Approximate values from a learned model for real and hypothetical materials (not simulated directly).

Compound  Symmetry  Method  ΔE to next VB (same spin) [eV]
GdFe₃As₄O₁₂  C2  ML-r²SCAN+U  0.084